Surrogate-model predictions

Within ML-estimated r2SCAN+rVV10, trigonal ZrSe$_{2}$(0001) grown on cubic CaF$_{2}$(111) is found to have a work of separation of 0.28 J/m².

Within ML-estimated r2SCAN+rVV10, cubic NbRh$_{3}$(100) grown on rhombohedral CaCN$_{2}$(01-12) (remark: this method failed a lab check: work of separation) is found to have a work of separation of 1.26 J/m².

Within ML-estimated r2SCAN+rVV10, hexagonal Zr$_{5}$Al$_{3}$C(10-11) grown on tetragonal Nd$_{2}$O$_{2}$Te(103) (remark: this method failed a lab check: work of separation) is found to have a work of separation of 1.71 J/m².

Within ML-estimated r2SCAN+rVV10, P4132 Ta3Al2C(100) on Fm-3m CaO(100) (remark: this method failed a lab check: work of separation) is found to have a work of separation of 1.6 J/m².